Machine-learning estimates, not calculations

| Formula | Method | Remark | Work of separation [J/m²] |
|---|---|---|---|
| Hf<sub>2</sub>Ge(112) (I4/mcm)/gallium nitride (10-10) (P6<sub>3</sub>mc) interface | surrogate r2SCAN+rVV10 | this method failed a lab check: work of separation | 3.23 |